Estimates from a network trained on simulations for possibly hypothetical materials (not first-principles results).

## antiperovskite Tm3InN
ML-r2SCAN meta-GGA results
ρ(300 K): 22 μΩ-cm

## film of RbBr(100) on PbTi3O7(100)
ML-r²SCAN+rVV10 results
remark: this method failed a lab check
work of separation: 0.4 J/m^2

## orthorhombic Rb3TaS4 (Pnma, No. 62)
ML-r²SCAN+rVV10 results
remark: without LO-TO splitting
top zone-centre optical mode: 451 cm^-1

## tetragonal MnFeCo4 (1 0 1) (P4/mmm, No. 123)
ML-r2SCAN meta-GGA results
surface energy: 2.6 J/m^2

## monoclinic Ga5Co8GeAu (C2/m, No. 12)
ML-r2SCAN meta-GGA results
plasma frequency: 3.6 eV

## Ba0.5Pb0.5ZrO3/PbTiO3 grown on PbZrO3(001)
an ML model of a dielectric-dependent hybrid+SOC results
remark: this method failed a lab check
Ev(Ba0.5Pb0.5ZrO3) - Ev(PbTiO3): -0.5 eV

## orthorhombic RbGaN2 (Ima2, No. 46)
ML-r2SCAN meta-GGA results
r2SCAN-calculated ε_inf: 4.4

## monoclinic Sc2OS2 (P21/c, No. 14), at 300 K
ML-r2SCAN meta-GGA results
lattice thermal conductivity κ_pure of isotopically pure material: 4 W/m-K

## Gd8Lu7VO24 (P-1)
ML-r2SCAN meta-GGA results
shear modulus G: 71 GPa

## hexagonal W3MoSe2S6 (P-6m2, No. 187)
ML-r²SCAN and r²SCAN+rVV10 results
static dielectric constant: 11

## trigonal LiAgGa2O4 (P-3m1, No. 164), zinc substituting for gallium (Zn_Ga)
an ML model of the study of a defect (r²SCAN, against HSE06's band edges, with one trapped carrier's self-interaction removed) results
remark: further charges may be stable
ΔHf of the defect at EF = E_VBM + Eg/2 in its most favorable growth limit: 0.5 eV

## orthorhombic CsCr2OsO6 (Cmcm, No. 63), iron substituting for osmium (Fe_Os)
ML-HSE06 hybrid DFT results
remark: further charges may be stable
(+1/0) level relative to the valence band maximum: 0.2 eV

## monoclinic Mn2CrVS6 (C2/m, No. 12)
ML-HSE06 hybrid DFT results
estimated energy gap: 0.0 eV

## tetragonal KCuMoTe4 (I-4, No. 82), neutral copper vacancy defect (v_Cu), Cu-rich
ML-r²SCAN+rVV10 results
defect formation enthalpy ΔHf: 1.1 eV

## monoclinic Ni8CuB2 (C2/m, No. 12), migration of the boron vacancy, path: the easiest
ML-r²SCAN on a learned potential's paths results
activation energy for migration: 1.7 eV

## rhombohedral C5H8N2O3 (R3, No. 146)
ML-HSE06 hybrid DFT results
estimated energy gap: 5.9 eV

## rhombohedral RbScHf3N5 (R3m, No. 160)
ML-r2SCAN meta-GGA results
ρ(300 K): 39 μΩ-cm

## trigonal Ti2WRh5B2 (11-20) (P-3m1, No. 164)
ML-r2SCAN meta-GGA results
surface energy: 2.4 J/m^2

## Hf2Si on 3C-SiC(110)
ML-r²SCAN with HSE06 band edges results
remark: this method failed a lab check
Ec − EF at the interface: 0.5 eV

## LaAl3O6 (C2/m), neutral O vacancy, O-rich
ML-r2SCAN meta-GGA results
defect formation enthalpy ΔHf: 6.6 eV

## Ge solute in Ni at 650 K
ML-r2SCAN meta-GGA results
Gibbs free energy of grain boundary segregation: -0.4 eV

## rhombohedral Gd3Y5O12 (0001) (R-3, No. 148), from the bulk band edges
ML-HSE06 hybrid DFT results
E_vac − E_VBM: 5.6 eV

## Au(001) on TiO2-ended SrTiO3(001) (cubic perovskite structure)
ML-r²SCAN+rVV10 with HSE06 band edges results
Ec − EF at the interface: 0.7 eV

## Mg3RuN6 (R-3), (10-11) surface
ML-RPBE results
ΔE_Cl (RPBE): -0.9 eV

## orthorhombic Si2P2Se6 (Cmcm, No. 63), silicon vacancy defect (v_Si), in the growth that favours it most
ML-r²SCAN+rVV10 with HSE06 band edges results
remark: further charges may be stable
defect formation energy at mid-gap: 0.7 eV

## orthorhombic HgSn3S4 (1 1 0) (Pmn21, No. 31)
ML-r²SCAN+rVV10 results
surface energy: 0.3 J/m^2

## cubic AcGd2Zr2GaO10 (1 1 0) (Fd-3m, No. 227)
an ML model of the study of adsorption in HSE06 (starting from r²SCAN's structures) results
Ead of F using HSE06: -0.9 eV

## NbSb3O7 (P-1)
ML-r2SCAN meta-GGA results
high-frequency relative permittivity: 5.2

## film of SrO(100) on BaHI(001)
ML-r²SCAN+rVV10 results
remark: this method failed a lab check
work of separation: 0.2 J/m^2

## VNi2Ga on β-Ga2O3(-201)
ML-r²SCAN with HSE06 band edges results
remark: this method failed a lab check
Ec − EF at the interface: 0.2 eV

## stannite Cu2CoSnS4 (0 0 1)
ML-r2SCAN meta-GGA results
r²SCAN adsorption energy of F: 0.7 eV

## monoclinic Ba5ZnSb3P7 (P21, No. 4)
ML-r²SCAN, quasi-harmonic to first order results
r2SCAN-calculated average linear thermal expansivity at T = 300 K: 15 10⁻⁶/K